Estimates for ideal, clean interfaces

We ran estimated r2SCAN+rVV10 on tetragonal YSi2(103) grown on Mo2GaC(0001) and found that its work of separation is 3.99 J m⁻².
When LuIr2(100) grown on CuCl(100) is calculated with estimated r2SCAN+rVV10 (remark: this method failed a lab check: work of separation), the work of separation is 2.93 J m⁻².
When Sc2C(01-11) grown on Pb(100) is calculated with estimated r2SCAN+rVV10, the work of separation is 1.45 J m⁻².
When Ce(111) on a rhombohedral oxyfluoride-type YOF(0001) substrate is calculated with estimated r2SCAN+rVV10 (remark: this method failed a lab check: a work of adhesion's change between two substrates), the work of separation is 0.8 J m⁻².
When TiAl(110) grown on YSi(111) is calculated with estimated r2SCAN+rVV10, the work of separation is 2.27 J m⁻².
We ran estimated r2SCAN+rVV10 on Ru(10-10) grown on CoSn(0001) and found that its work of separation is 4.63 J m⁻².
We ran estimated r2SCAN+rVV10 on Cmcm ZrSi2(010) on I4/mmm TiAl3(112) and found that its work of separation is 3.54 J m⁻².
When Pd2Si(11-21) grown on hexagonal MoS2(0001) is calculated with estimated r2SCAN+rVV10 (remark: this method failed a lab check: work of separation), the work of separation is 0.67 J m⁻².